Rough figures, taken from calculations and perturbed at random

With approximate r²SCAN, we obtain for Fe$_{\mathrm{i}}$ migration in 3C-SiC (neutral charge state, unpaired electrons: 2) a ΔE$_{m}$ for 3D migration of 3.12 eV.
Calculations on rhodium-vacancy-assisted migration of rhodium-site silicon in fcc Rh with approximate r²SCAN yield a ΔE$_{m}$ for 3D migration of 0.91 eV.